Within ML-DFT-r2SCAN, N16H16BLiO20 in #82 is found to have a r²SCAN energy gap without spin-orbit interaction of 2.5 eV.
HgPdCl6 in #5 was studied in ML-r2SCAN+rVV10, where its valence-band density-of-states effective mass equals 5 m_e.